Estimated by a model fitted to DFT

Within ML-estimated HSE06, a nearest-neighbor pair of a chromium atom at an interstitial site and boron replacing a silicon atom in beta-Si3N4 (remark: shallow levels aren't counted) is found to have a ε(0/-1) above the valence band maximum of 4.34 eV.

Within ML-predicted HSE06, O substituting for P paired with Y at a site normally held by Ga at nearest-neighbour distance in zinc-blende GaP (remark: shallow levels aren't counted) is found to have a +1/0 level, VBM-referenced of 1.32 eV.

Within ML-predicted HSE06, a single Lu atom replacing Al with one Si atom in place of a host N atom as its nearest neighbour in wurtzite AlN [P63mc] (remark: shallow levels aren't counted) is found to have a transition level above valence band (+2/+1) of 1.55 eV.

A Hf_i interstitial beside indium in place of one zirconium atom in HfZrO4 [Pc] (an ordered alloy) was studied in ML-predicted HSE06 (remark: shallow levels aren't counted), where its transition level above valence band (+1/0) equals 4.62 eV.

A single P atom replacing O in the first coordination shell of an interstitial H atom in monoclinic HfO2 was studied in ML-estimated HSE06 (remark: shallow levels aren't counted), where its +4/+2 level, VBM-referenced equals 1.96 eV.

The complex formed by O on the Si site and vanadium in an interstitial position in tetragonal ZrSiO4 [I41/amd] was studied in estimated HSE06 (remark: shallow levels aren't counted), where its transition level above valence band (-1/-2) equals 5.55 eV.

A complex of Mn at an interstitial site and the Nb-on-Al substitution at nearest-neighbour separation in sapphire (Al2O3) was studied in ML-HSE06 (remark: shallow levels aren't counted), where its position of the +5/+4 level above the VBM equals 1.08 eV.

The Cu_B-Se_N complex in cubic BN was studied in ML-predicted HSE06 (remark: shallow levels aren't counted), where its location of ε(+1/0) above the valence band edge equals 0.78 eV.

The nearest-neighbour configuration of the In_Zr substitutional defect and the Si_O substitutional defect in monoclinic ZrO2 was studied in ML-HSE06 (remark: shallow levels aren't counted), where its position of the -1/-2 level above the VBM equals 3.47 eV.

Within surrogate HSE06, the Sc_Si-O_i pair in 4H-SiC [P63mc] (remark: shallow levels aren't counted) is found to have a location of ε(+1/0) above the valence band edge of 0.54 eV.

A complex of Zn replacing a Ti atom and a H atom at an interstitial site in tetragonal SrTiO3 was studied in ML-predicted HSE06 (remark: shallow levels aren't counted), where its transition level for +1/-1 relative to the VBM equals 0.73 eV.

A nearest-neighbor pair of an O interstitial and substitutional Ag on the Ga sublattice in β-Ga2O3 [C2/m] was studied in surrogate HSE06 (remark: shallow levels aren't counted), where its ε(-2/-4) − E_V equals 3.87 eV.

Silicon at a carbon site next to zinc replacing a carbon atom in diamond (C) was studied in estimated HSE06 (remark: shallow levels aren't counted), where its (-1/-2) level measured from the valence band maximum equals 4.33 eV.

Within surrogate HSE06, Ta at a site normally held by Al adjacent to the Mn_Al substitutional defect in rhombohedral LaAlO3 [R-3c] (remark: shallow levels aren't counted) is found to have a thermodynamic 0/-1 level above the valence band of 4.82 eV.

Zn on the Ti site beside Zn substituting for Ti in anatase TiO2 [I41/amd] was studied in estimated HSE06 (remark: shallow levels aren't counted), where its -2/-4 level, VBM-referenced equals 1.52 eV.

Ga on Zn's site next to Ge on Zn's site in wurtzite ZnO was studied in ML-estimated HSE06 (remark: shallow levels aren't counted), where its transition level above valence band (+3/+2) equals 1.9 eV.